Formula & Space group & Functional & Mean sound speed [km/s] \\
\hline
cubic CaNbRu$_2$ & #225 & ML-r2SCAN meta-GGA & 3.21 \\
tetragonal In$_2$Pt & #139 & ML-r2SCAN meta-GGA & 1.88 \\
tetragonal Sr$_2$C$_5$Al$_5$ & #123 & ML-r2SCAN meta-GGA & 5.43 \\
Y2TeSe2 & Immm & ML-r²SCAN+rVV10 & 2.49 \\
orthorhombic Zr$_3$Au$_4$P$_3$ & #62 & ML-r2SCAN meta-GGA & 2.32 \\
orthorhombic IrGa$_2$Ba & #65 & ML-r2SCAN meta-GGA & 2.18 \\
tetragonal Zr$_4$V$_6$FePd & #129 & ML-r2SCAN meta-GGA & 3.00 \\
cubic Sr$_6$V$_2$NF & #225 & ML-r²SCAN+rVV10 & 2.71 \\
orthorhombic Sn$_4$Bi$_3$SbTe$_8$Se$_2$ & #36 & ML-r²SCAN+rVV10 & 1.76 \\
cubic La$_3$GdAl & #221 & ML-r²SCAN+rVV10 & 2.07 \\
monoclinic Hf$_3$In$_2$Au$_{12}$Se & #6 & ML-r²SCAN+rVV10 & 1.54 \\
triclinic SrSiMnPO$_6$ & #1 & ML-r²SCAN+U & 3.58 \\
monoclinic P$_2$Te$_2$O$_9$ & #9 & ML-r2SCAN meta-GGA & 3.33 \\
orthorhombic K$_3$TlO$_2$ & #62 & ML-r2SCAN meta-GGA & 2.07 \\
Y20Ga3Ir16W & P63/mmc & ML-r2SCAN meta-GGA & 2.38 \\
tetragonal Co$_2$AlGe & #123 & ML-r2SCAN meta-GGA & 3.80 \\
rhombohedral BaSrFeGe & #160 & ML-r²SCAN+rVV10 & 1.59 \\
tetragonal TaAlAu$_4$ & #123 & ML-r2SCAN meta-GGA & 1.78 \\
Y7Ni2Zn & P4/mbm & ML-r2SCAN meta-GGA & 2.23 \\
Sr7Y7Al11Ag7Ir & Pm & ML-r2SCAN meta-GGA & 2.62 \\
InSi2Sb & I4/mmm & ML-r²SCAN+rVV10 & 2.81 \\
orthorhombic Ba$_2$PtSn$_3$ & #69 & ML-r2SCAN meta-GGA & 2.07 \\
hexagonal Sr$_{11}$Ti$_7$GaCo$_7$Ge$_{17}$ & #187 & ML-r2SCAN meta-GGA & 3.06 \\
CoPd6Au & P4/mmm & ML-r2SCAN meta-GGA & 2.33 \\
tetragonal LaIr$_2$As$_2$ & #129 & ML-r2SCAN meta-GGA & 2.65 \\
SmFeO4 & Pmma & ML-r²SCAN+U & 3.59 \\
orthorhombic Mg$_2$(O$_2$)F$_5$ & #65 & ML-r2SCAN meta-GGA & 3.62 \\
orthorhombic Y$_3$GaO$_6$ & #36 & ML-r2SCAN meta-GGA & 3.95 \\
hexagonal Mg$_4$InAlO$_7$ & #194 & ML-r2SCAN meta-GGA & 4.64 \\
Pt2Zn3 & R-3m & ML-r2SCAN meta-GGA & 2.15 \\
hexagonal Nb$_4$InSnC$_2$ & #187 & ML-r2SCAN meta-GGA & 3.67 \\
tetragonal Gd$_2$TaO$_5$ & #84 & ML-r2SCAN meta-GGA & 3.04 \\